Estimates, from a fitted model

# ML-estimated band-gap energy [eV]; ML-estimated thermal conductivity [W/(m K)]; ML-estimated shear modulus [GPa]
HCBr2: 4.95, 1.93, 5.1
H12C4K2O8.82S0.18: 5.16, 1.38, 8.7
selenium dichloride: 2.72, 1.40, 5.5
MgTi2P1.88V0.12O10: 3.08, 3.16, 62
Cs6Hg3CrCl15: 2.70, 0.419, 6.5
P2_1/c Si1.8Ge0.2O3: 5.11, 6.3, 32.1
HoIn1.8Sc1.2O6: 3.96, 5.6, 69
Cs0.97K0.03Pb2Br5: 3.62, 0.316, 7.3
F-43m HoNi0.92Sb0.2As0.8: 0.27, 2.08, 63
Li0.5Sc0.5SiB6: 1.74, 15.3, 137
Pb0.07Cd0.93I2: 3.16, 0.62, 8.5
AsVO4: 1.83, 3.31, 43.8
Al0.9Ga0.1P: 2.48, 24.5, 48.2
Ta3NiO6: 0.54, 3.66, 89
LaCdO3: 3.38, 3.02, 43.1
NiC2(ON)2: 3.43, 5.6, 27.0
Sr2.75Ba0.25MgSb2O9: 4.27, 2.09, 68
Cd0.94Ca0.06O: 2.70, 4.32, 45.1
CsSn0.1Ge0.9Br3: 2.36, 0.430, 7.8
LiTlSe2: 1.41, 1.42, 12.2
Au2AsCl2: 1.99, 0.56, 9.0
RbCo2BBr2O3: 3.77, 2.24, 13.3
NaSmSe2: 2.85, 2.39, 24.6
Hg3Te1.75Se0.25Cl2: 2.50, 0.291, 10.0
Cd0.96In0.04O: 2.64, 5.5, 46.6
Na2Lu2Ge3O10: 4.98, 3.68, 46.9
LuY(FeO3)2: 1.83, 4.23, 83
P-1 K2Sn(CuO2)2: 2.41, 1.75, 16.1
FeSF: 1.77, 4.47, 34.9
SrSn0.95Si0.05N2: 1.92, 5.4, 60
GePbS2: 1.32, 0.84, 17.5
ordered Mg0.75Cd0.25Se: 3.30, 3.69, 15.9